Formula & Symmetry & Functional & Single-crystal elastic constant C44 [GPa] \\
\hline
In$_{2}$TeSe$_{4}$ & No. 5 & ML-r2SCAN+rVV10 & 14 \\
SrPdAlSi2 & I-4m2 & ML-r2SCAN & 67 \\
CoAgF$_{6}$ & No. 12 & ML-r2SCAN+U+rVV10 & 22 \\
Ti3W(VO4)6 & P2 & ML-r2SCAN & 33 \\